MgHg3As16 (magnesium mercury arsenide) [P1, triclinic], (001) facet, from the bulk band edges by ML-r2SCAN+rVV10 → ionization energy 4.88 eV
EuTaO4 (europium tantalum oxide) [C2/c, monoclinic], (11-1) facet, from the bulk band edges by ML-r²SCAN → ionization energy 5.46 eV
(102) ZnSiN2 surface [P4_12_12, tetragonal], from the bulk band edges by ML-r²SCAN → ionization energy 6.33 eV
Ca5In2Te6 (calcium indium telluride) [R-3m, rhombohedral], (01-12) facet, from the bulk band edges by ML-r²SCAN → ionization energy 3.71 eV
(001) La2OS2 surface [P2_1/c, monoclinic], from the bulk band edges by ML-r²SCAN → ionization energy 5.68 eV
LiBiCoF6 (lithium bismuth cobalt fluoride) [P-31c, trigonal], (0001) facet, from the bulk band edges by ML-HSE → ionization energy 7.10 eV
AgAl(SeO4)2 [C2/m], (010) surface, from the bulk band edges by ML-HSE → ionization energy 8.85 eV
(100) AlBeAsTe surface [Pmm2, orthorhombic], from the bulk band edges by ML-HSE → ionization energy 5.47 eV
(11-1) C16H12N2 surface [P2_1/c, monoclinic], from the bulk band edges by ML-r2SCAN+rVV10 → ionization energy 5.57 eV
(11-1) Ca2Ba2N2O9 surface [P-1, triclinic], from the bulk band edges by ML-r²SCAN → ionization energy 5.13 eV
MgBe2Te3 (magnesium beryllium telluride) [Cmc2_1, orthorhombic], (100) facet, from the bulk band edges by ML-r2SCAN+rVV10 → ionization energy 5.72 eV
Mg10(CN2)9BrCl [P3m1], (0001) surface, from the bulk band edges by ML-r2SCAN+rVV10 → ionization energy 6.62 eV
(111) Si2P3H surface [Cc, monoclinic], from the bulk band edges by ML-HSE → ionization energy 5.69 eV
Sc4As2S3 [P-3m1], (12-32) surface, from the bulk band edges by ML-r2SCAN+rVV10 → ionization energy 5.14 eV
RaPb4Se5 (radium lead selenide) [Immm, orthorhombic], (011) facet, from the bulk band edges by ML-HSE → ionization energy 4.69 eV
Ba16HgHf3O24 (barium mercury hafnium oxide) [P-1, triclinic], (01-1) facet, from the bulk band edges by ML-r²SCAN → ionization energy 3.44 eV
ZnAl2S4 (zinc aluminum sulfide) [Pm, monoclinic], (011) facet, from the bulk band edges by ML-r²SCAN → ionization energy 6.37 eV
(100) Al2GeSe surface [P-4m2, tetragonal], from the bulk band edges by ML-HSE → ionization energy 5.36 eV
SrZn3Sn3P11 (strontium zinc tin phosphide) [P1, triclinic], (001) facet, from the bulk band edges by ML-HSE → ionization energy 4.53 eV
NbIrS4 (niobium iridium sulfide) [Pmn2_1, orthorhombic], (210) facet, from the bulk band edges by ML-HSE → ionization energy 6.23 eV
Al3SiCN3 [P3m1], (01-13) surface, from the bulk band edges by ML-r²SCAN → ionization energy 5.69 eV
(120) C4H6CuO5 surface [Pmn2_1, orthorhombic], from the bulk band edges by ML-r²SCAN → ionization energy 6.03 eV
(102) SnLa2O2S3 surface [Pnma, orthorhombic], from the bulk band edges by ML-HSE → ionization energy 5.73 eV
PaVO5 [Pbcm], (011) surface, from the bulk band edges by ML-HSE → ionization energy 8.55 eV
InP (indium phosphide) [F-43m, cubic], (110) facet, from the bulk band edges by ML-r²SCAN → ionization energy 5.37 eV
(0001) Ca3Si6O12N2 surface [P-3, trigonal], from the bulk band edges by ML-HSE → ionization energy 5.74 eV
LuInF6 (lutetium indium fluoride) [P2_1/m, monoclinic], (10-1) facet, from the bulk band edges by ML-r²SCAN → ionization energy 10.06 eV
(010) ZnMgTeSe surface [Cc, monoclinic], from the bulk band edges by ML-r2SCAN+rVV10 → ionization energy 5.89 eV
Ba3PbHf2O9 (barium lead hafnium oxide) [P-3m1, trigonal], (01-12) facet, from the bulk band edges by ML-HSE → ionization energy 6.49 eV
(11-20) YO3H3 surface [P6_3/m, hexagonal], from the bulk band edges by ML-HSE → ionization energy 6.54 eV
(10-2) Pd2SeS3 surface [P2_1, monoclinic], from the bulk band edges by ML-r²SCAN → ionization energy 5.40 eV
(001) VLi4Na2SbS8 surface [P-1, triclinic], from the bulk band edges by ML-HSE → ionization energy 6.29 eV